Estimates for ideal, clean interfaces

Compound & Theory & Remark & Work of separation [J/m²] \\
\hline
P4/mmm BaNb4O6(001) on Fm-3m BaS(100) & ML-estimated r2SCAN+rVV10 & this method failed a lab check: work of separation & 0.67 \\
Pca21 ZrO2(100) on P-3m1 CaMg2As2(0001) & ML-estimated r2SCAN+rVV10 & - & 1.54 \\
cubic Pd(111) deposited on tetragonal Pt3Ge(211) & ML-estimated r2SCAN+rVV10 & - & 3.43 \\
rhombohedral PtTe(0001) deposited on cubic ScAl3(111) & ML-estimated r2SCAN+rVV10 & - & 1.18 \\
hexagonal Pd2Si(0001) deposited on monoclinic NbTe2(20-1) & ML-estimated r2SCAN+rVV10 & - & 1.37 \\
Cmcm Ta3N5(110) on P63mc ZnO(11-20) & ML-estimated r2SCAN+rVV10 & - & 1.6 \\
hexagonal Co(0001) deposited on orthorhombic Ga(100) & ML-estimated r2SCAN+rVV10 & - & 3.24 \\
cubic GaAs(100) deposited on cubic CdS(100) & ML-estimated r2SCAN+rVV10 & - & 2.21 \\
tetragonal Hf3Si2(110) deposited on hexagonal Zr2InN(10-10) & ML-estimated r2SCAN+rVV10 & - & 2.21 \\
monoclinic MoO2(100) deposited on monoclinic LaTaO4(001) & ML-estimated r2SCAN+rVV10 & this method failed a lab check: work of separation & 1.1 \\
tetragonal MnPd(110) deposited on cubic Ta(111) & ML-estimated r2SCAN+rVV10 & - & 3.92 \\
cubic Cu(110) deposited on rhombohedral Ag3AsSe3(11-20) & ML-estimated r2SCAN+rVV10 & this method failed a lab check: work of separation & 1.84 \\
film of Ir(001) on zircon-type HfSiO4(101) & ML-estimated r2SCAN+rVV10 & this method failed a lab check: a work of adhesion's change between two substrates & 1.83 \\
Fm-3m ZrO2(111) on I41/amd TbVO4(100) & ML-estimated r2SCAN+rVV10 & - & 1.28 \\
Pm-3m BaSnO3(100) on P-4m2 InGaP2(100) [zincblende (110)] & ML-estimated r2SCAN+rVV10 & - & 1.12 \\
cubic SrO(100) deposited on tetragonal SrWO4(112) & ML-estimated r2SCAN+rVV10 & - & 0.69 \\